Provenance: each value below was estimated by a machine-learned model emulating the named method, and none was calculated or measured. Some random noise has been added.

We consider the vacancy-dopant cluster Se2N2V in germanium, for which the surrogate hybrid DFT (HSE06) total complex binding energy (summed formation energies of the neutral constituents minus that of the neutral cluster) is about 8.26 eV.
For the defect in Ge made by adding Nb at an interstitial site to a complex of one vacancy and three Se on adjoining lattice sites, the surrogate hybrid DFT (HSE06) sequential binding energy (energy with which the preformed neutral cluster holds one further neutral interstitial) is 1.85 eV.
The surrogate hybrid DFT (HSE06) prediction for the association energy (neutral pair from neutral constituents, energy cost of separating the pair) of a nearest-neighbor Al_{Si}–Ti_{Si} pair in silicon-I is 0.0 eV.
The surrogate hybrid DFT (HSE06) incremental binding energy (separate cluster and interstitial minus the combined complex, all neutral) for the defect in diamond cubic Si (No. 227) made by adding interstitial B to a vacancy decorated with four S on adjacent substitutional sites is 1.75 eV.
In the surrogate hybrid DFT (HSE06) description of a Hf–N defect pair (Hfᵢ–Nᵢ) in diamond-cubic germanium (Fd-3m, No. 227), the binding energy Eb (neutral pair from neutral constituents, energy released on pairing) is 2.6 eV.
For the V(Si)-Ni(Si) complex in elemental silicon-I, the binding energy E_b for neutral defects (> 0 is attractive) at the surrogate hybrid DFT (HSE06) level of theory is about 1.9 eV.
The surrogate hybrid DFT (HSE06) data give the neutral-interstitial binding energy for the complex formed when an extra vanadium atom between lattice sites joins a monovacancy with three Se substituted in its first shell in α-germanium as 2.1 eV.
Here the total vacancy-dopant binding energy for a dopant-vacancy complex of composition Se2Ge2V in diamond cubic silicon (remark: all defects neutral) is given by surrogate hybrid DFT (HSE06) as about 6.2 eV.
For a system consisting of a pair made of a Pd interstitial defect and a vanadium interstitial defect in Si-I, the surrogate hybrid DFT (HSE06) binding energy of the complex (neutral defects, energy cost of separating the pair) is 1.3 eV.
In the case of the Zr interstitial held at a vacant site bordered by two Zn in substitutional positions in Si (silicon), the attachment energy (one extra neutral interstitial joining a neutral cluster, positive if bound) from surrogate hybrid DFT (HSE06) is about 2.98 eV.
Surrogate hybrid DFT (HSE06) puts the binding energy (positive if they attract) (between neutral defects) for a pair made of substitutional Y on the Si site and substitutional vanadium on the Ge site in zinc-blende Si0.5Ge0.5 (F-43m, no. 216, compositionally ordered alloy) at about 3.30 eV.
We consider Ru at an interstitial site held at the C2V cluster in Si-I, for which the surrogate hybrid DFT (HSE06) capture energy (drop in energy on adding one neutral interstitial to the neutral cluster) is 3.5 eV.
